Estimated by a model fitted to DFT

crystal & space group & case & functional & remark & (+2/+1) thermodynamic transition level above the valence band edge [eV] \\
\hline
monoclinic hafnium oxide & P2₁/c & Fe interstitial paired with an Y substitutional on Hf & ML-HSE06 & shallow levels aren't counted & 2.1 \\
theta-alumina & C2/m & Mg substitutional on Al paired with a Fe substitutional on Al & estimated HSE06 & shallow levels aren't counted & 0 \\